Approximate values: calculated results with some random noise added.

At the approximate HSE06 level, the E_mig within the (0 0 1) plane for Fe_i migration in wurtzite ZnO (q=+2, unpaired electrons: 4) is 0.08 eV.
Approximate r2SCAN | Mo_i migration in 4H-SiC (q=0) (remark: The lowest form's or the saddle's largest moves, in the smaller cell and then in HSE06, add up to over 0.8 Å, so HSE06's value is less sure; If the spin changes on the way, to 2 unpaired electrons, the barrier in r2SCAN could be as low as 3.34 eV) | E_mig within the (0 0 1) plane | about 3.68 eV
Estimated E_mig for 3D diffusion for B_i migration in cuprite Cu2O (q=-1) (remark: The program warned of excitonic_instability at the lowest form or on the highest hop, so an electronic state may not be the lowest; The lowest form's or the saddle's largest moves, in the smaller cell and then in HSE06, add up to over 0.8 Å, so HSE06's value is less sure) (approximate r2SCAN): 1.79 eV.
The short answer is that the approximate HSE06 E_mig for 3D diffusion for K_i migration in bixbyite Sc2O3 (q=+1) is about 1.66 eV.
Question: For Sn_i migration in hexagonal La2O3 (q=+4), what is the E_mig within the (0 0 1) plane in approximate HSE06? Answer: about 1.2 eV.
In this work, the E_mig for 3D diffusion for Cu migration by the vacancy mechanism in Nb (Im-3m, bcc, on Nb's site, paired with a vacancy of Nb) at the approximate r2SCAN level is about 0.81 eV.
The approximate r2SCAN prediction for the E_mig for 3D diffusion of Ti_i migration in zinc-blende BAs (q=+1, unpaired electrons: 3) (remark: If the spin changes on the way, to 1 unpaired electrons, the barrier in r2SCAN could be as low as 2.75 eV; If the spin changes on the way, to 1 unpaired electrons, the barrier in HSE06 could be as low as 2.76 eV) is about 3.5 eV.
Note that the approximate HSE06 E_mig for 3D diffusion for Ti_i migration in bixbyite Sc2O3 (q=+4) (remark: r2SCAN's barrier changed by -0.44 eV from the smaller supercell to the larger, so it may not be converged in the cell's size; In r2SCAN a form with the displaced host atom further from the guest, or the host further rearranged, lies up to 0.1 eV below the lowest compact form) is about 1.84 eV.
Approximate r2SCAN E_mig within the (0 0 1) plane for Sn migration by the vacancy mechanism in La2O3 (P-3m1, hexagonal, on La's site, paired with a vacancy of La, charge -2): 1.4 eV.
Applied to N_i migration in fcc Pt, approximate r2SCAN gives the E_mig for 3D diffusion as about 1.41 eV.
Result for Se migration by the vacancy mechanism in GaAs (F-43m, zinc-blende, on As's site, paired with a vacancy of As, charge -2), approximate r2SCAN level, E_mig for 3D diffusion: about 3.06 eV.
Next is O_i migration in diamond-cubic C (q=0), where approximate HSE06 puts the E_mig for 3D diffusion at 2.4 eV.
